Surrogate-model predictions

alpha-Al2O3 (No. 167), pair made of a tin-for-aluminum substitution and a potassium interstitial (Sn_Al–K_i) by ML-predicted hybrid DFT (HSE06) (remark: shallow levels aren't counted) => (0/2-) defect level above the top of the valence band 7.61 eV